Surrogate-model predictions

[estimated r2SCAN+rVV10] MoSi2(101) on AcH2(111): work of separation = 1.84 J/m²
[estimated r2SCAN+rVV10] CuSe2(010) on K3OI(100) (remark: this method failed a lab check: work of separation): work of separation = 0.87 J/m²